Estimates, from a fitted model

# ML-estimated highest optical phonon frequency [THz]; ML-estimated average volume per atom [Å³ per atom]; ML-estimated bulk modulus [gigapascals]
HfAs2 | 7.44 18.55 129
PrAl₃B₄O₁₂ | 41.4 9.19 181
AuCO₀.₀₅N₀.₉₅ | 69.1 17.53 25.1
Cs7YO12 | 26.5 23.0 26.8
potassium silver sulfide (KAgS₅) | 14.1 24.4 17.5
HfClO | 17.8 17.72 47.6
Sb₀.₇As₀.₃ (space group R-3m, No. 166) | 5.51 27.4 42.6
potassium sodium oxide (K₁.₉₉Na₀.₀₁O₂) | 23.1 19.04 35.8
LiBrF6 | 19.0 13.42 16.5
zinc nickel selenide (ZnNiSe₂) | 7.48 19.41 59
KSeN₂ (space group P4/mmm, No. 123) | 48.6 21.4 15.9
barium samarium oxide (BaSm₂O₄) | 16.9 16.57 110
nickel lead oxide (NiPb₃O₆) (space group Cmmm, No. 65) | 18.2 13.43 108
Ba₂SrTeO₆ | 22.3 15.84 111
strontium chromium gallium oxide (SrCr₂Ga₂O₇) | 24.7 13.08 104
cesium dysprosium chloride (CsDy₂Cl₇) (space group P2₁/c, No. 14) | 8.70 29.4 20.8
Cs1.9K0.1P3 | 15.5 35.2 14.6
Rb₂MnSeO₆ (space group Pnma, No. 62) | 27.2 16.33 32.7
Sc2SnSe | 7.71 22.5 71
barium palladium silicide (Ba₂PdSi₃) | 13.5 25.9 52
manganese chromium arsenide (MnCr₂As₂) (space group I4/mmm, No. 139) | 8.90 15.33 79
Ba₂LiAs₀.₇P₀.₃O₄.₀₇ (space group P4/mmm, No. 123) | 27.0 15.83 65
Sb2CrO6 | 23.8 11.39 161
Na₂Mg(WO₄)₂ | 28.0 13.38 63